Learned estimates of DFT results for materials that may not exist

NaAgSeF6 (P312, #149); ML-r²SCAN; in-plane electron effective mass m*_ab 1.2 m_0